At the ML-r2SCAN with HSE06 band edges level, the CdSe (10-10)–TiSb2 interface (remark: this method failed a lab check) shows a barrier height ΦBn of -0.11 eV.
According to ML-r2SCAN with HSE06 band edges, the F-terminated diamond (001)–Sn interface (remark: this method failed a lab check) has a barrier height ΦBn of 1.35 eV.